Note: every value here is a machine-learned estimate of the named method's result; none was calculated or measured. Some random noise has been added.

Checked the estimated HSE06 interstitial binding energy (relative to the existing neutral cluster and a distant neutral interstitial, positive if bound) for interstitial vanadium bound to a cluster of three Ge substituted next to a vacancy in diamond cubic Si (Fd-3m, no. 227) and got 2.9 eV.
Applied to Zn_i–O_i in diamond-cubic Ge (Fd-3m), estimated HSE06 gives the pairing energy for neutral defects (isolated defects minus complex) as 1.0 eV.
With exchange and correlation described by estimated HSE06, the binding energy (positive if they attract) (between neutral defects) for the Pd–C complex (Pd_i–C_Ge) in diamond-cubic Ge (Fd-3m) is 0.08 eV.
As for Cr on Ge's site next to interstitial Pd in zinc-blende SiGe (F-43m, an ordered alloy), the E_b for neutral pair from neutral constituents (energy cost of separating the pair) with estimated HSE06 comes out at 1.8 eV.
Here the E_bind (positive means attraction) for neutral defects for vanadium at the Si position complexed with Cu at the Ge position in zinc blende SiGe (atomically ordered alloy) is given by estimated HSE06 as 1.7 eV.
The estimated HSE06 prediction for the pair binding energy (positive if bound) for neutral defects of the B-Hf pair (B(Ge)–Hf(Si)) in zinc-blende Si0.5Ge0.5 (F-43m, #216, ordered alloy) is 1.2 eV.
